At the ML-DFT-r2SCAN level, YAs on Ga2AsP(110) shows a specific interfacial energy of 0.77 J/m2.
According to ML-DFT-r2SCAN, ZrNi2Ga on Si(001) has a specific interfacial energy of 0.14 J/m2.
At the ML-DFT-r2SCAN level, HfSi/GaN(10$\bar{1}$0) shows a specific interfacial energy of 0.95 J/m2.
At the ML-DFT-r2SCAN level, Ta$_{2}$Si/In$_{2}$AsP(110) shows a specific interfacial energy of 1.24 J/m2.
At the ML-DFT-r2SCAN level, TiRe on Si(111), with segregated Ca shows a specific interfacial energy of 0.16 J/m2.
According to ML-DFT-r2SCAN, Pd$_{3}$B/GaAs(100) has a specific interfacial energy of 0.50 J/m2.
According to ML-DFT-r2SCAN, Ho/ZnO(10$\bar{1}$0) has a specific interfacial energy of -7.10 J/m2.
According to ML-DFT-r2SCAN, Hf5Ga3 on β-Ga2O3(100) has a specific interfacial energy of -2.24 J/m2.